Approximate values: calculated results with some random noise added.

The approximate r2SCAN+rVV10 with HSE06 band edges functional places the valence band offset ΔE_v (positive if lower in MoTeS) for monolayer MoTeS stacked on monolayer WS₂ (remark: this method failed a lab check: barrier for holes) at about 0.0 eV.
Note that the approximate r2SCAN+rVV10 with HSE06 band edges valence band offset ΔE_v (positive if lower in GeI₂) for monolayer GeI₂ stacked on monolayer PtSe₂ (remark: this method failed a lab check: barrier for holes) is about 0.14 eV.
For monolayer MgAl₂S₄ stacked on monolayer ZrSe₃ (remark: this method failed a lab check: barrier for holes), the valence band offset ΔE_v (positive if lower in MgAl₂S₄) expected from approximate r2SCAN+rVV10 with HSE06 band edges is about -0.08 eV.
Approximate r2SCAN+rVV10 with HSE06 band edges valence band offset ΔE_v (positive if lower in CaI₂) for monolayer CaI₂ stacked on monolayer MoTeSe (remark: this method failed a lab check: barrier for holes): about 1.8 eV.
When monolayer AlOCl stacked on monolayer Ca(OH)₂ (remark: this method failed a lab check: barrier for holes) is treated with approximate r2SCAN+rVV10 with HSE06 band edges, the valence band offset ΔE_v (positive if lower in AlOCl) is about 2.3 eV.
Property: valence band offset ΔE_v (positive if lower in HfS₃); system: HfS3 on BiITe (remark: this method failed a lab check: barrier for holes); approximate r2SCAN+rVV10 with HSE06 band edges value: about 1.02 eV.
For the valence band offset ΔE_v (positive if lower in arsenene) for monolayer arsenene stacked on monolayer BiClTe (remark: this method failed a lab check: barrier for holes), the approximate r2SCAN+rVV10 with HSE06 band edges value is 0.12 eV.
For monolayer ZrSSe stacked on monolayer W₀.₅Mo₀.₅Se₂ (remark: this method failed a lab check: barrier for holes), approximate r2SCAN+rVV10 with HSE06 band edges gives the valence band offset ΔE_v (positive if lower in ZrSSe) as 1.13 eV.
Estimated valence band offset ΔE_v (positive if lower in GaGeTe) for GaGeTe on PtSeTe (remark: this method failed a lab check: barrier for holes) (approximate r2SCAN+rVV10 with HSE06 band edges): 0.5 eV.
The approximate r2SCAN+rVV10 with HSE06 band edges result for the valence band offset ΔE_v (positive if lower in BiTeCl) of monolayer BiTeCl stacked on monolayer phosphorene (remark: unreliable, as it has next to no gap; this method failed a lab check: barrier for holes) is 2.06 eV.
For monolayer HfS₃ stacked on monolayer MoSTe (remark: unreliable, as it has next to no gap; this method failed a lab check: barrier for holes), the approximate r2SCAN+rVV10 with HSE06 band edges valence band offset ΔE_v (positive if lower in HfS₃) is about 1.95 eV.
The table lists the approximate r2SCAN+rVV10 with HSE06 band edges valence band offset ΔE_v (positive if lower in GaSe) for monolayer GaSe stacked on monolayer ZnPS₃ (remark: this method failed a lab check: barrier for holes) as about -0.7 eV.
Going by approximate r2SCAN+rVV10 with HSE06 band edges, the valence band offset ΔE_v (positive if lower in antimonene) for antimonene on BiOBr (remark: unreliable, as it has next to no gap; this method failed a lab check: barrier for holes) should be about -3.34 eV.
Q: What is the approximate r2SCAN+rVV10 with HSE06 band edges valence band offset ΔE_v (positive if lower in CaFI) for monolayer CaFI stacked on monolayer WSe₂ (remark: this method failed a lab check: barrier for holes)? A: about 1.9 eV.
In approximate r2SCAN+rVV10 with HSE06 band edges, the valence band offset ΔE_v (positive if lower in SnS) associated with monolayer SnS stacked on monolayer CdI₂ (remark: this method failed a lab check: barrier for holes) is about -1.42 eV.
Note on monolayer phosphorene stacked on monolayer MoSeS (remark: this method failed a lab check: barrier for holes): valence band offset ΔE_v (positive if lower in phosphorene) with approximate r2SCAN+rVV10 with HSE06 band edges is about -0.7 eV.
Entry for BiOI on GeI2 (remark: this method failed a lab check: barrier for holes): approximate r2SCAN+rVV10 with HSE06 band edges valence band offset ΔE_v (positive if lower in BiOI) = about 0.91 eV.
In the approximate r2SCAN+rVV10 with HSE06 band edges description of monolayer MoSe₂ stacked on monolayer HfNBr (remark: this method failed a lab check: barrier for holes), the valence band offset ΔE_v (positive if lower in MoSe₂) is about -0.74 eV.
